Machine-learning estimates, not calculations

Task: estimate the ML-r2SCAN+rVV10 result for cubic PbS(111) covered by tetragonal PdHg(110) (remark: this method failed a lab check: work of separation).
Answer: ideal work of separation 0.78 J m⁻²

Task: estimate the ML-r2SCAN+rVV10 result for Fm-3m VN(100) on Pm-3n Nb3Ge(110).
Answer: ideal work of separation 3.29 J m⁻²

Task: estimate the ML-r2SCAN+rVV10 result for the Sr-terminated cubic perovskite-type SrVO₃(001)/K(110) interface (remark: this method has passed no lab check, and failed one on pairs that react).
Answer: ideal work of separation 0.28 J m⁻²

Q: What does ML-r2SCAN+rVV10 give for the N-terminated antiperovskite-type Ti₃AlN(001)/W(110) interface (remark: this method has passed no lab check, and failed one on pairs that react)?
A: The ideal work of separation is 4.05 J m⁻².

Q: What does ML-r2SCAN+rVV10 give for Cmcm ZrGe2(010) on R-3m Y2C(10-14)?
A: The ideal work of separation is 3 J m⁻².

Task: estimate the ML-r2SCAN+rVV10 result for tetragonal ZnSiAs₂(110) covered by tetragonal MnIr(112) (remark: this method failed a lab check: work of separation).
Answer: ideal work of separation 2.56 J m⁻²

Task: estimate the ML-r2SCAN+rVV10 result for tetragonal Sn(101) covered by hexagonal Zn(101̄0).
Answer: ideal work of separation 1.05 J m⁻²

Task: estimate the ML-r2SCAN+rVV10 result for tetragonal Si₃Ge(112) [diamond structure (110)] covered by orthorhombic Ru₅Si₃(110) (remark: this method failed a lab check: work of separation).
Answer: ideal work of separation 3.8 J m⁻²

Task: estimate the ML-r2SCAN+rVV10 result for hexagonal TaS₂(0001) covered by cubic TaIr₃(100).
Answer: ideal work of separation 2.84 J m⁻²

Q: What does ML-r2SCAN+rVV10 give for hexagonal PbI₂(0001) covered by hexagonal V₂GaC(0001) (remark: this method failed a lab check: work of separation)?
A: The ideal work of separation is 1.32 J m⁻².

Task: estimate the ML-r2SCAN+rVV10 result for rhombohedral LaAlO₃(112̄0) covered by hexagonal Ru₇B₃(112̄0) (remark: this method failed a lab check: work of separation).
Answer: ideal work of separation 1.73 J m⁻²

Task: estimate the ML-r2SCAN+rVV10 result for Fm-3m LaP(100) on F-43m InSb(100).
Answer: ideal work of separation 0.72 J m⁻²

Q: What does ML-r2SCAN+rVV10 give for P63/mmc WB2(0001) on P6/mmm NbB2(10-11)?
A: The ideal work of separation is 5.06 J m⁻².

Task: estimate the ML-r2SCAN+rVV10 result for cubic LiTl(110) covered by tetragonal TiAlN₂(110) [rock salt (100)].
Answer: ideal work of separation 0.88 J m⁻²

Q: What does ML-r2SCAN+rVV10 give for orthorhombic ZnSb(010) covered by tetragonal V₃B₂(110) (remark: this method failed a lab check: work of separation)?
A: The ideal work of separation is 3.09 J m⁻².

Task: estimate the ML-r2SCAN+rVV10 result for Fm-3m NiSi2(110) on Pm-3m TiRu(100).
Answer: ideal work of separation 4.25 J m⁻²